{"formula": "β-Al1.25In0.25Ga0.5O3/β-Al0.5In0.25Ga1.25O3 on β-Al0.75In0.5Ga0.75O3(010)", "xc": "an ML model of a dielectric-dependent hybrid + spin-orbit coupling", "remark": "this method failed a lab check", "ΔEc (β-Al₀.₅In₀.₂₅Ga₁.₂₅O₃ relative to β-Al₁.₂₅In₀.₂₅Ga₀.₅O₃) [eV]": -0.48}
{"formula": "KNb₀.₇₅Sb₀.₂₅O₃/PbHfO₃ heterojunction grown on LaScO₃(001)", "xc": "an ML model of a dielectric-dependent hybrid + spin-orbit coupling", "remark": "this method failed a lab check", "ΔEc (PbHfO₃ relative to KNb₀.₇₅Sb₀.₂₅O₃) [eV]": 1.14}
{"formula": "β-Al₀.₇₅Ga₁.₂₅O₃/β-Al₁.₂₅Ga₀.₇₅O₃ heterojunction grown on β-In₀.₂₅Ga₁.₇₅O₃(010)", "xc": "an ML model of a dielectric-dependent hybrid + spin-orbit coupling", "remark": "this method failed a lab check", "ΔEc (β-Al₁.₂₅Ga₀.₇₅O₃ relative to β-Al₀.₇₅Ga₁.₂₅O₃) [eV]": 0.49}
{"formula": "β-Al₀.₂₅Ga₁.₇₅O₃/β-Al₁.₂₅In₀.₂₅Ga₀.₅O₃ heterojunction grown on β-AlGaO₃(010)", "xc": "an ML model of a dielectric-dependent hybrid + spin-orbit coupling", "remark": "this method failed a lab check", "ΔEc (β-Al₁.₂₅In₀.₂₅Ga₀.₅O₃ relative to β-Al₀.₂₅Ga₁.₇₅O₃) [eV]": 0.48}
{"formula": "β-Al1.25Ga0.75O3/β-Al0.5In0.5GaO3 on β-Al0.5Ga1.5O3(010)", "xc": "an ML model of a dielectric-dependent hybrid + spin-orbit coupling", "remark": "this method failed a lab check", "ΔEc (β-Al₀.₅In₀.₅GaO₃ relative to β-Al₁.₂₅Ga₀.₇₅O₃) [eV]": -1.51}
{"formula": "Ca₀.₅Pb₀.₅TiO₃/YAl₀.₂₅In₀.₇₅O₃ heterojunction grown on SrTiO₃(001)", "xc": "an ML model of a dielectric-dependent hybrid + spin-orbit coupling", "remark": "this method failed a lab check", "ΔEc (YAl₀.₂₅In₀.₇₅O₃ relative to Ca₀.₅Pb₀.₅TiO₃) [eV]": 1.88}
{"formula": "BiGaO₃/KNbO₃ heterojunction grown on Ba₀.₅Pb₀.₅TiO₃(001)", "xc": "an ML model of a dielectric-dependent hybrid + spin-orbit coupling", "remark": "this method failed a lab check", "ΔEc (KNbO₃ relative to BiGaO₃) [eV]": -0.90}
{"formula": "KTa₀.₅Nb₀.₅O₃/KTa₀.₇₅Nb₀.₂₅O₃ heterojunction grown on Ba₀.₅Ca₀.₅HfO₃(001)", "xc": "an ML model of a dielectric-dependent hybrid + spin-orbit coupling", "remark": "this method failed a lab check", "ΔEc (KTa₀.₇₅Nb₀.₂₅O₃ relative to KTa₀.₅Nb₀.₅O₃) [eV]": 0.11}
{"formula": "Ca₀.₅Pb₀.₅Zr₀.₅Ge₀.₅O₃/NaSbO₃ heterojunction grown on SrHfO₃(001)", "xc": "an ML model of a dielectric-dependent hybrid + spin-orbit coupling", "remark": "this method failed a lab check", "ΔEc (NaSbO₃ relative to Ca₀.₅Pb₀.₅Zr₀.₅Ge₀.₅O₃) [eV]": -3.14}
{"formula": "SrTiO₃/SrSnO₃ heterojunction grown on KNbO₃(001)", "xc": "an ML model of a dielectric-dependent hybrid + spin-orbit coupling", "remark": "this method failed a lab check", "ΔEc (SrSnO₃ relative to SrTiO₃) [eV]": 0.14}
{"formula": "AgNbO₃/Ba₀.₅Sr₀.₅Hf₀.₂₅Ti₀.₇₅O₃ heterojunction grown on KTa₀.₂₅Nb₀.₇₅O₃(001)", "xc": "an ML model of a dielectric-dependent hybrid + spin-orbit coupling", "remark": "this method failed a lab check", "ΔEc (Ba₀.₅Sr₀.₅Hf₀.₂₅Ti₀.₇₅O₃ relative to AgNbO₃) [eV]": 0.59}
{"formula": "β-Al0.5In0.25Ga1.25O3/β-Al1.5In0.5O3 on β-Al0.5Ga1.5O3(−201)", "xc": "an ML model of a dielectric-dependent hybrid + spin-orbit coupling", "remark": "this method failed a lab check", "ΔEc (β-Al₁.₅In₀.₅O₃ relative to β-Al₀.₅In₀.₂₅Ga₁.₂₅O₃) [eV]": 0.71}
{"formula": "BaZr₀.₅Sn₀.₅O₃/Ba₀.₅Sr₀.₅HfO₃ heterojunction grown on KTaO₃(001)", "xc": "an ML model of a dielectric-dependent hybrid + spin-orbit coupling", "remark": "this method failed a lab check", "ΔEc (Ba₀.₅Sr₀.₅HfO₃ relative to BaZr₀.₅Sn₀.₅O₃) [eV]": -0.65}
{"formula": "BaZrO₃/YInO₃ heterojunction grown on LaScO₃(001)", "xc": "an ML model of a dielectric-dependent hybrid + spin-orbit coupling", "remark": "this method failed a lab check", "ΔEc (YInO₃ relative to BaZrO₃) [eV]": 0.00}
{"formula": "La₀.₅Bi₀.₅InO₃/PbZrO₃ heterojunction grown on PbZr₀.₇₅Sn₀.₂₅O₃(001)", "xc": "an ML model of a dielectric-dependent hybrid + spin-orbit coupling", "remark": "this method failed a lab check", "ΔEc (PbZrO₃ relative to La₀.₅Bi₀.₅InO₃) [eV]": -0.22}
{"formula": "CaHfO₃/PbHfO₃ heterojunction grown on KTaO₃(001)", "xc": "an ML model of a dielectric-dependent hybrid + spin-orbit coupling", "remark": "this method failed a lab check", "ΔEc (PbHfO₃ relative to CaHfO₃) [eV]": -2.51}
{"formula": "BaSn0.25Ti0.75O3/SrSnO3 on LaAl0.75In0.25O3(001)", "xc": "an ML model of a dielectric-dependent hybrid + spin-orbit coupling", "remark": "this method failed a lab check", "ΔEc (SrSnO₃ relative to BaSn₀.₂₅Ti₀.₇₅O₃) [eV]": 0.50}
{"formula": "YAl0.25Lu0.75O3/Na0.5Ag0.5SbO3 on NdScO3(001)", "xc": "an ML model of a dielectric-dependent hybrid + spin-orbit coupling", "remark": "this method failed a lab check", "ΔEc (Na₀.₅Ag₀.₅SbO₃ relative to YAl₀.₂₅Lu₀.₇₅O₃) [eV]": -4.04}
{"formula": "CaZrO3/AgTaO3 on SrTiO3(001)", "xc": "an ML model of a dielectric-dependent hybrid + spin-orbit coupling", "remark": "this method failed a lab check", "ΔEc (AgTaO₃ relative to CaZrO₃) [eV]": -1.99}
{"formula": "NaTaO3/Sr0.5Pb0.5SnO3 on SrTiO3(001)", "xc": "an ML model of a dielectric-dependent hybrid + spin-orbit coupling", "remark": "this method failed a lab check", "ΔEc (Sr₀.₅Pb₀.₅SnO₃ relative to NaTaO₃) [eV]": -0.05}
{"formula": "β-Al0.5In0.25Ga1.25O3/β-Al0.75In0.25GaO3 on β-AlGaO3(−201)", "xc": "an ML model of a dielectric-dependent hybrid + spin-orbit coupling", "remark": "this method failed a lab check", "ΔEc (β-Al₀.₇₅In₀.₂₅GaO₃ relative to β-Al₀.₅In₀.₂₅Ga₁.₂₅O₃) [eV]": 0.26}
{"formula": "NaNbO₃/SrSnO₃ heterojunction grown on Ba₀.₅Pb₀.₅SnO₃(001)", "xc": "an ML model of a dielectric-dependent hybrid + spin-orbit coupling", "remark": "this method failed a lab check", "ΔEc (SrSnO₃ relative to NaNbO₃) [eV]": 0.35}
{"formula": "Ba₀.₅Sr₀.₅Zr₀.₂₅Sn₀.₇₅O₃/KTa₀.₅Nb₀.₅O₃ heterojunction grown on NdScO₃(001)", "xc": "an ML model of a dielectric-dependent hybrid + spin-orbit coupling", "remark": "this method failed a lab check", "ΔEc (KTa₀.₅Nb₀.₅O₃ relative to Ba₀.₅Sr₀.₅Zr₀.₂₅Sn₀.₇₅O₃) [eV]": -1.55}
{"formula": "Ba₀.₅Pb₀.₅Hf₀.₅Ti₀.₅O₃/Ba₀.₅Sr₀.₅HfO₃ heterojunction grown on LaInO₃(001)", "xc": "an ML model of a dielectric-dependent hybrid + spin-orbit coupling", "remark": "this method failed a lab check", "ΔEc (Ba₀.₅Sr₀.₅HfO₃ relative to Ba₀.₅Pb₀.₅Hf₀.₅Ti₀.₅O₃) [eV]": 1.54}